Estimates for ideal, clean interfaces

- P63/mmc Ho(0001) on R-3m KLaO2(0001): estimated r2SCAN+rVV10 (remark: this method failed a lab check: work of separation) work of separation 0.6 J/m^2
- Cmc21 Si2N2O(110) on P4/mbm RbAlF4(001): estimated r2SCAN+rVV10 work of separation 0.52 J/m^2
- α-W(111)/orthorhombic V2C(010): estimated r2SCAN+rVV10 work of separation 5.43 J/m^2
- caesium chloride-type RuSi(110)/Ag(111) interface: estimated r2SCAN+rVV10 (remark: this method has passed no lab check, and failed one on pairs that react) work of separation 2.26 J/m^2